Estimated by a model fitted to DFT

monoclinic HfO2, arsenic-carbon pair (As_Hf–C_O) by estimated HSE → binding energy Eb ((As_Hf–C_O)^{5-} formed from As_Hf^{3-} + C_O^{2-}, isolated defects minus complex) -0.66 eV
cubic CeO2, fluorine-silicon pair (F_O–Si_Ce) by ML-estimated HSE → binding energy Eb ((F_O–Si_Ce)^{+} formed from F_O^{+} + Si_Ce^{0}, isolated defects minus complex) 0.36 eV
GaN, silicon-sodium pair (Si_N–Na_i) by ML-HSE → binding energy Eb (EF = Ev + Eg/2, isolated defects minus complex) 0.73 eV
GaP, lithium-tin pair (Li_Ga–Sn_Ga) by surrogate HSE → binding energy Eb (p-type limit, EF = Ev, isolated defects minus complex) 0.34 eV
zinc-blende ZnS, carbon-lithium pair (C_S–Li_Zn) by ML-estimated HSE → binding energy Eb (neutral pair from neutral constituents, isolated defects minus complex) 1.25 eV
Si, yttrium hopping between interstitial positions, charge state +3 by ML-predicted r²SCAN → migration barrier 1.38 eV
AlAs, fluorine hopping between interstitial positions, charge state +1 by surrogate r²SCAN → migration barrier 1.42 eV
GaSb, fluorine-copper pair (F_Sb–Cu_i) by ML-estimated HSE → binding energy Eb ((F_Sb–Cu_i)^{-} formed from F_Sb^{2-} + Cu_i^{+}, isolated defects minus complex) 1.11 eV
rhombohedral LaAlO3 [R-3c, rhombohedral], molybdenum-vacancy pair (Mo_Al–V_O) by ML-predicted HSE (remark: shallow levels aren't counted) → triple donor level (3+/2+) above Ev 2.96 eV
CuAu-type In0.5Ga0.5As, barium-beryllium pair (Ba_Ga–Be_In), ordered alloy structure by ML-HSE → binding energy Eb (p-type limit, EF = Ev, isolated defects minus complex) 0.92 eV
α-quartz SiO2, rhenium-vacancy pair (Re_Si–V_Si) by ML-estimated HSE → binding energy Eb (n-type limit, EF = Ec, isolated defects minus complex) 0.2 eV
TiO2 [P42/mnm], Be migration by the vacancy mechanism, rutile, on Ti's site, paired with a vacancy of Ti, charge -6 by ML-r²SCAN → migration barrier 1.48 eV
InP, palladium hopping between interstitial positions, charge state +2 by ML-predicted HSE → migration barrier 0.86 eV
α-Al2O3, fluorine-manganese pair (F_O–Mn_i) by ML-HSE (remark: shallow levels aren't counted) → double acceptor level (-/2-) above Ev 7.61 eV
4H-SiC, cobalt-selenium pair (Co_Si–Se_C) by surrogate HSE (remark: shallow levels aren't counted) → acceptor level (0/-) above Ev 2.88 eV
2H-WS2 [P6_3/mmc, hexagonal], silicon-potassium pair (Si_W–K_i) by ML-predicted HSE → binding energy Eb (neutral pair from neutral constituents, isolated defects minus complex) 1.89 eV
CdTe, yttrium-nitrogen pair (Y_Cd–N_i) by ML-HSE → binding energy Eb ((Y_Cd–N_i)^{0} formed from Y_Cd^{+} + N_i^{-}, isolated defects minus complex) 0.72 eV
zinc-blende Si0.5Ge0.5, boron-nickel pair (B_Ge–Ni_i), ordered alloy structure by ML-HSE → binding energy Eb (n-type limit, EF = Ec, isolated defects minus complex) 0.18 eV
Ge, silver-arsenic pair (Ag_Ge–As_Ge) by ML-HSE → binding energy Eb ((Ag_Ge–As_Ge)^{0} formed from Ag_Ge^{-} + As_Ge^{+}, isolated defects minus complex) 0.83 eV
2H-WSe2, carbon-copper pair (C_Se–Cu_i) by ML-HSE → binding energy Eb ((C_Se–Cu_i)^{-} formed from C_Se^{2-} + Cu_i^{+}, isolated defects minus complex) 1.65 eV
ZnTe, chlorine-silicon pair (Cl_Te–Si_Zn) by surrogate HSE → binding energy Eb (neutral pair from neutral constituents, isolated defects minus complex) 1.33 eV
hexagonal La2O3 [P-3m1], Sr on La's site next to interstitial Cr by surrogate HSE → binding energy Eb ((Sr_La–Cr_i)^{3-} formed from Sr_La^{-} + Cr_i^{2-}, isolated defects minus complex) -0.01 eV
ordered Hf0.5Zr0.5O2 [Pc, monoclinic], silicon-nitrogen pair (Si_Hf–N_i), ordered alloy structure by ML-predicted HSE → binding energy Eb (neutral pair from neutral constituents, isolated defects minus complex) 1.13 eV
diamond-cubic C, V_C-mediated Pd_C diffusion, charge state 0 by surrogate r²SCAN → migration barrier 8.61 eV
cubic In2O3, carbon-copper pair (C_O–Cu_i) by estimated HSE → binding energy Eb ((C_O–Cu_i)^{+} formed from C_O^{2+} + Cu_i^{+} + 2 e⁻, isolated defects minus complex) 1.01 eV
bixbyite Sc2O3, vanadium hopping between interstitial positions, charge state +2 by estimated r²SCAN → migration barrier 2.3 eV
InGaZnO4 [P2/m, monoclinic], strontium-beryllium pair (Sr_Ga–Be_i), ordered alloy structure by ML-estimated HSE → binding energy Eb (p-type limit, EF = Ev, isolated defects minus complex) -0.01 eV
AlN, calcium-scandium pair (Ca_Al–Sc_Al) by ML-HSE (remark: shallow levels aren't counted) → donor level (+/0) above Ev 0.51 eV
SnO2 [P42/mnm], Cd migration by the vacancy mechanism, rutile, on Sn's site, paired with a vacancy of Sn, charge -6 by ML-r²SCAN → migration barrier 2.22 eV
sinoite (Si2N2O), fluorine-molybdenum pair (F_O–Mo_Si) by estimated HSE (remark: shallow levels aren't counted) → double donor level (2+/+) above Ev 1.26 eV
beta-Si3N4, boron-lanthanum pair (B_Si–La_Si) by surrogate HSE → binding energy Eb (neutral pair from neutral constituents, isolated defects minus complex) 1.6 eV
zircon-type HfSiO4, vanadium hopping between interstitial positions, charge state 0 by ML-estimated r²SCAN → migration barrier 0.79 eV